Surrogate-model predictions

We ran ML-estimated r2SCAN+rVV10 on R-3m KYS2(0001) on Fd-3m ZnAl2S4(111) and found that its work per unit area to separate the interface into two free surfaces is 0.9 J/m².
When a film of rhombohedral CuAlO2(01-12) on rhombohedral KLuS2(0001) is calculated with ML-estimated r2SCAN+rVV10, the work per unit area to separate the interface into two free surfaces is 0.4 J/m².
When Pm-3m RuAl(111) on Fm-3m Al(111) is calculated with ML-estimated r2SCAN+rVV10, the work per unit area to separate the interface into two free surfaces is 5.2 J/m².
When I4/m Nb5Te4(100) on I-4 Ti3Ge(101) is calculated with ML-estimated r2SCAN+rVV10, the work per unit area to separate the interface into two free surfaces is 1.7 J/m².
We ran ML-estimated r2SCAN+rVV10 on a film of rhombohedral LaCuO3(11-20) on orthorhombic La2TiO5(001) (remark: this method failed a lab check: work of separation) and found that its work per unit area to separate the interface into two free surfaces is 1.8 J/m².
When a film of orthorhombic Cu2CdGeS4(010) on emplectite BiCuS2(001) is calculated with ML-estimated r2SCAN+rVV10, the work per unit area to separate the interface into two free surfaces is 0.8 J/m².
When CuAu(101)/HfGeO4(112) (scheelite structure) is calculated with ML-estimated r2SCAN+rVV10 (remark: this method failed a lab check: a work of adhesion's change between two substrates), the reversible work per unit area to separate the interface into two free surfaces is 1.2 J/m².
When Fddd TiSi2(010) on I-42d MgGeAs2(110) is calculated with ML-estimated r2SCAN+rVV10 (remark: this method failed a lab check: work of separation), the work per unit area to separate the interface into two free surfaces is 1.5 J/m².
When a film of cubic Ba3SnO(100) on kesterite Cu2ZnGeTe4(001) is calculated with ML-estimated r2SCAN+rVV10 (remark: this method failed a lab check: work of separation), the work per unit area to separate the interface into two free surfaces is 1.9 J/m².
We ran ML-estimated r2SCAN+rVV10 on Pnma TiSi(110) on Fm-3m Au(111) and found that its work per unit area to separate the interface into two free surfaces is 2.6 J/m².
We ran ML-estimated r2SCAN+rVV10 on In(101)/NbSi2(11−21) (C40 structure) (remark: this method has passed no lab check, and failed one on pairs that react) and found that its reversible work per unit area to separate the interface into two free surfaces is 1.9 J/m².
We ran ML-estimated r2SCAN+rVV10 on P4/mmm CuAu(101) on I4/mcm Co2B(110) and found that its work per unit area to separate the interface into two free surfaces is 3.4 J/m².